Properties predicted by machine learning for possibly hypothetical materials:

Within ML-r²SCAN, ErAu₂ on a 6H-SiC (0001) substrate is found to have a γ_int of 1.80 J/m2. YRh on a H-terminated diamond (111) substrate was studied in ML-r²SCAN, where its γ_int equals 0.14 J/m2. Within ML-r²SCAN, YRh on Si(001) is found to have a γ_int of -0.34 J/m2. Pd₂Ge on a Ga₂AsP (110) substrate was studied in ML-r²SCAN, where its γ_int equals 0.91 J/m2.